Surrogate-model predictions

crystal	space group	system	method	remark	result
alpha-quartz germanium dioxide	P3121, no. 152	Sr-Al pair (Sr_Ge–Al_Ge)	ML-predicted HSE	shallow levels aren't counted	(+/0) CTL above the VBM 1.31 eV
cubic scandium oxide	-	Na-Nb pair (Na_i–Nb_Sc)	ML-estimated HSE	-	binding energy ((Nb_Sc–Na_i)³⁺ from Nb_Sc²⁺ + Na_i⁺, positive means attraction) -0.32 eV
CaF2 (calcium fluoride)	Fm-3m, no. 225	Y-S pair (Y_Ca–S_F)	ML-HSE	-	binding energy (Fermi energy at the conduction band edge, positive means attraction) 0.33 eV
β-silicon nitride	-	Na-Ga pair (Na_Si–Ga_Si)	ML-HSE	shallow levels aren't counted	(0/-) CTL above the VBM 1.04 eV
InGaZnO4 (IGZO)	P2/m, no. 10	Zr-Ba pair (Zr_Zn–Ba_In), long-range-ordered alloy	ML-estimated HSE	shallow levels aren't counted	(2+/+) CTL above the VBM 0.26 eV
theta-alumina	-	Zr-Y pair (Zr_Al–Y_Al)	surrogate HSE	shallow levels aren't counted	(0/-) CTL above the VBM 5.64 eV
cassiterite (tin dioxide)	-	Si-In pair (Si_Sn–In_Sn)	ML-HSE	shallow levels aren't counted	(0/-) CTL above the VBM 1.04 eV
4H-silicon carbide	-	W-P pair (W_Si–P_C)	surrogate HSE	shallow levels aren't counted	(0/-) CTL below the CBM 0.07 eV
diamond-cubic Ge	Fd-3m	interstitial Cl next to interstitial Fe	ML-predicted HSE	-	binding energy ((Cl_i–Fe_i)⁺ from Cl_i⁺ + Fe_i⁰, positive means attraction) 0.53 eV
wurtzite aluminum nitride	P63mc, no. 186	Ca-Br pair (Ca_Al–Br_N)	ML-predicted HSE	-	binding energy ((Br_N–Ca_Al)⁺ from Br_N²⁺ + Ca_Al⁻, positive means attraction) 1.4 eV
zinc-blende cadmium telluride	-	Ni-Na pair (Ni_i–Na_i)	estimated HSE	-	binding energy (Fermi energy at the conduction band edge, positive means attraction) 0.08 eV
ferroelectric orthorhombic hafnium oxide	-	Y-In pair (Y_Hf–In_Hf)	ML-predicted HSE	-	binding energy (neutral defects, positive means attraction) 0.75 eV